Machine-learning estimates, not calculations

Calculations on migration of the Mn interstitial in zircon-type HfSiO4 (I41/amd, No. 141) (1+ charge state) with surrogate r2SCAN yield a migration barrier of 0.67 eV. With surrogate HSE06, we obtain for migration of the Mn interstitial in ZnO (4+ charge state) a migration barrier of 1.38 eV. Calculations on Ga migration by the interstitial mechanism in BeO (P63mc) (wurtzite, charge +3) with surrogate r2SCAN yield a migration barrier of 1.46 eV. Calculations on migration of the Pd interstitial in garnet Y3Al5O12 (Ia-3d, No. 230) (neutral charge state) with estimated r2SCAN yield a migration barrier of 0.54 eV. With surrogate HSE06, we obtain for migration of the O_Si–Va_Si pair in 4H-SiC (P63mc, No. 186) (2+ charge state) a migration barrier of 7.72 eV. Calculations on migration of the S interstitial in bixbyite Y2O3 (Ia-3, No. 206) (2+ charge state) with ML-HSE06 yield a migration barrier of 1.74 eV. With ML-estimated r2SCAN, we obtain for migration of the Co interstitial in ordered crystalline InGaZnO4 (P2/m, No. 10) (1+ charge state) a migration barrier of 0.48 eV. Calculations on migration of the Re interstitial in hexagonal La2O3 (P-3m1, No. 164) (3+ charge state) with estimated r2SCAN yield a migration barrier of 1.9 eV. With ML-r2SCAN, we obtain for migration of the C interstitial in tetragonal SnO (P4/nmm, No. 129) (neutral charge state) a migration barrier of 1.26 eV. Calculations on Ca migration by the interstitial mechanism in Sc2O3 (Ia-3) (bixbyite, charge +2) with surrogate r2SCAN yield a migration barrier of 1.83 eV. Calculations on migration of the W interstitial in cuprite Cu2O (Pn-3m, No. 224) (3+ charge state) with ML-estimated r2SCAN yield a migration barrier of 1.28 eV. Calculations on migration of the B_Ti–Va_Ti pair in TiN with estimated r2SCAN yield a migration barrier of 3.09 eV. Calculations on migration of the Cu_Mg–Va_Mg pair in MgO (3- charge state) with ML-r2SCAN yield a migration barrier of 1.75 eV. With ML-predicted r2SCAN, we obtain for migration of the C interstitial in ordered zinc blende Si0.5Ge0.5 (F-43m, No. 216) (2+ charge state) a migration barrier of 0.8 eV.